Machine-learning estimates, not calculations

zircon-type HfSiO₄, Te–F complex (Te_{O}–Fᵢ) / ML-HSE06 / pair binding energy for Te_{O}²⁺ + Fᵢ⁻ ⇌ (Te_{O}–Fᵢ)⁺ (energy cost of separating the pair) 2.56 eV
2H-WS₂, O–Sc complex (OS–ScW) / ML-predicted HSE06 / pair binding energy for EF at the VBM (energy cost of separating the pair) 0.65 eV
zinc-blende CdTe [F4̄3m], As–Co complex (As_{Te}–Coᵢ) / surrogate HSE06 / pair binding energy for As_{Te}⁻ + Coᵢ⁺ ⇌ (As_{Te}–Coᵢ)⁰ (energy cost of separating the pair) 0.57 eV
C [Fd-3m], Si on C's site next to interstitial C / ML-estimated HSE06 / pair binding energy for Si_{C}⁰ + Cᵢ⁺ ⇌ (Si_{C}–Cᵢ)⁺ (energy cost of separating the pair) 1.29 eV
cubic GaSb, C–O complex (CSb–OSb) / ML-HSE06 / pair binding energy for C_{Sb}⁻ + O_{Sb}⁰ ⇌ (C_{Sb}–O_{Sb})⁻ (energy cost of separating the pair) 0.18 eV
theta-Al2O3 [C2/m], Hf on Al's site next to In on Al's site / ML-predicted HSE06 / pair binding energy for EF at midgap (energy cost of separating the pair) 0.03 eV
α-BeO, Si–Sr complex (SiBe–SrBe) / estimated HSE06 / pair binding energy for EF at the CBM (energy cost of separating the pair) 0.38 eV
zinc-blende GaAs, Li–F complex (Li_{Ga}–Fᵢ) / ML-estimated HSE06 / pair binding energy for Li_{Ga}²⁻ + Fᵢ⁻ ⇌ (Li_{Ga}–Fᵢ)³⁻ (energy cost of separating the pair) -0.32 eV
wurtzite ZnO [P6₃mc], Sc–Si complex (ScZn–SiO) / estimated HSE06 / pair binding energy for EF at midgap (energy cost of separating the pair) 0.03 eV
zinc-blende ZnSe, As–vacancy complex (AsZn–VZn) / ML-HSE06 / pair binding energy for As_{Zn}⁰ + V_{Zn}²⁻ ⇌ (As_{Zn}–V_{Zn})²⁻ (energy cost of separating the pair) 0.24 eV
hexagonal BN, Mg–W complex (MgB–WB) / surrogate HSE06 / pair binding energy for Mg_{B}⁻ + W_{B}⁺ ⇌ (Mg_{B}–W_{B})⁰ (energy cost of separating the pair) 1.63 eV
baddeleyite (ZrO₂), Hf–Na complex (HfZr–NaZr) / ML-HSE06 / pair binding energy for EF at midgap (energy cost of separating the pair) 0.04 eV